{"formula": "CsLuMnS3", "sg": "Cmcm", "xc": "ML-r2SCAN", "r2SCAN band gap without spin-orbit coupling [eV]": 2.2}
{"formula": "orthorhombic Mg10 P16 Ra1 Sr2", "sg": "Pmn21", "xc": "ML-r2SCAN", "r2SCAN band gap without spin-orbit coupling [eV]": 1.2}